* Ni<sub>6</sub>Zn<sub>3</sub>Al<sub>2</sub>Ge<sub>3</sub> in Ia-3, (110) surface plane: an ML model of the study of adsorption in HSE06 (starting from r2SCAN's structures) OH adsorption energy (HSE06) -0.81 eV
* Rh<sub>3</sub>Cr in P6<sub>3</sub>/mmc, (0001) surface plane: ML-RPBE hydrogen adsorption energy calculated with the RPBE functional -0.53 eV
* LaAu<sub>5</sub>Zn in Pnma, (100) surface plane: ML-RPBE nitrogen adsorption energy calculated with the RPBE functional 0.85 eV
* NiPt<sub>4</sub>Cu in P4/mmm, (110) surface plane: ML-RPBE sulfur adsorption energy calculated with the RPBE functional -1.57 eV
* Zn<sub>3</sub>TeSe<sub>2</sub> in Imm2, (130) surface plane: an ML model of the study of adsorption in HSE06+D4 (starting from r2SCAN's structures) E<sub>ads</sub> of CO (HSE06+D4) -0.38 eV
* GdNi<sub>5</sub>Si<sub>3</sub> in Pnma, (111) surface plane: ML-RPBE *OH adsorption energy ΔE from RPBE -1.19 eV
* Ir<sub>3</sub>Pd<sub>7</sub> in C2/m, (510) surface plane: ML-RPBE *CO adsorption energy ΔE from RPBE -1.93 eV
* Ti5SiSb2 in Cmcm, (101) surface: an ML model of the study of adsorption in HSE06+D4 (starting from r2SCAN's structures) adsorption energy ΔE_Cl calculated with HSE06+D4 -3.00 eV
* Cu<sub>2</sub>GaGe in Pmmn, (001) surface plane: an ML model of the study of adsorption in HSE06 (starting from r2SCAN's structures) H adsorption energy (HSE06) 0.10 eV
* Hf<sub>5</sub>ON<sub>4</sub> in R-3m, (10-110) surface plane: ML-r2SCAN F adsorption energy (r2SCAN) -2.84 eV
* BeGeSbP in Cc, (001) surface plane: ML-RPBE carbon adsorption energy calculated with the RPBE functional 3.31 eV
* Ta<sub>2</sub>Te<sub>3</sub> in C2/m, (100) surface plane: ML-r2SCAN N adsorption energy (r2SCAN) 0.89 eV
* Ce<sub>2</sub>Ti<sub>6</sub>Mn<sub>2</sub>Zn in P4/mmm, (100) surface plane: ML-RPBE *HCOO adsorption energy ΔE from RPBE -3.34 eV
* Cu<sub>2</sub>Te<sub>3</sub> in C2/m, (001) surface plane: ML-RPBE *CO adsorption energy ΔE from RPBE -0.12 eV
* LaCo<sub>2</sub>Ge<sub>2</sub> in I4/mmm, (103) surface plane: ML-RPBE nitrogen adsorption energy calculated with the RPBE functional 0.11 eV
* Sc<sub>3</sub>Pd<sub>4</sub> in R-3, (14-50) surface plane: ML-r2SCAN adsorption energy of CO calculated with the r²SCAN functional -1.66 eV
* Hf5B6 in Cmmm, (010) surface: ML-RPBE oxygen adsorption energy calculated with the RPBE functional -2.56 eV
* MnNi<sub>6</sub>Al<sub>5</sub> in Cmmm, (331) surface plane: ML-RPBE chlorine adsorption energy calculated with the RPBE functional -1.07 eV
* ErIrGe3 in Cmmm, (100) surface: ML-r2SCAN adsorption energy of OH calculated with the r²SCAN functional -1.58 eV
* NaCaLiH4 in P3m1, (01-13) surface: an ML model of the study of adsorption in HSE06 (starting from r2SCAN's structures) H adsorption energy (HSE06) 0.45 eV
* Tl<sub>5</sub>Cl in P-3m1, (0001) surface plane: ML-RPBE hydrogen adsorption energy calculated with the RPBE functional 0.58 eV
* Tb<sub>3</sub>Co<sub>4</sub>Ge<sub>7</sub> in I4/mmm, (116) surface plane: ML-RPBE *OH adsorption energy ΔE from RPBE -1.05 eV
* RuB in Cmcm, (111) surface plane: an ML model of the study of adsorption in HSE06 (starting from r2SCAN's structures) CO adsorption energy (HSE06) -1.70 eV
* MgMn<sub>5</sub>P<sub>3</sub> in Cmcm, (131) surface plane: ML-r2SCAN adsorption energy of CO calculated with the r²SCAN functional -1.75 eV